iron(III) vanadate in I41/a, (101) slab, from the bulk band edges by ML-r2SCAN => valence band maximum below the vacuum level 7.68 eV
Ba3InY3O9 in R-3, at 300 K by ML-r2SCAN => isotopically pure κ_ph 2.24 W/(m K)
Rh2SnS4 in Fd-3m, (100) slab, from the bulk band edges by ML-r2SCAN => valence band maximum below the vacuum level 5.15 eV
BaYSi6TeN9 in R-3m by ML-r2SCAN => static relative permittivity 13.2
half-Heusler RuTaSb by ML-r2SCAN, quasi-harmonic to first order => r2SCAN-calculated average linear thermal expansivity at T = 300 K 5.7 ×10⁻⁶ K⁻¹
single-layer MoS2/V(110) interface by ML-r2SCAN+rVV10 with HSE06 band edges (remark: this method failed a lab check) => Schottky barrier Φ_n 0.90 eV
Ag2B2SeS3 in C2 by ML-r2SCAN => static relative permittivity 9.7
Hg12FeZn3MnMg in I4/mmm, neutral Mg vacancy defect (Vac_Mg), Mg-rich by ML-PBEsol => defect formation enthalpy ΔH_f 0.72 eV
rhodium diarsenide in P21/c, Te-for-As substitution (Te_As) by ML-HSE06 (remark: further charges may be stable) => (+1/0) donor level above the valence band 0.57 eV
Ac2FeAlO6 in P4/nmm by ML-r2SCAN => shear modulus G 107 GPa
Ba4ThPo5 in I4/m by ML-r2SCAN => estimated band-gap energy 0.00 eV
Pd(111)/YVO4(100) interface by ML-r2SCAN+rVV10 with HSE06 band edges => Schottky barrier Φ_n 0.81 eV